# A fitted model's guesses for materials that may not exist

CGe$_2$Hf$_2$Ti [P$\bar{3}$m1], (01$\bar{1}$2) slab; ML-RPBE; adsorption energy of N by RPBE: -1.0 eV